Estimated by a model fitted to DFT

| crystal | theory | remark | W_sep [J/m^2] |
|---|---|---|---|
| BaAg5 (11-21)/AlN (11-20) interface | surrogate r²SCAN+rVV10 | this method failed a lab check: work of separation | 1.2 |
| Pm-3m Ba3SnO(111) on R-3m KDyS2(0001) | surrogate r²SCAN+rVV10 | this method failed a lab check: work of separation | 0.79 |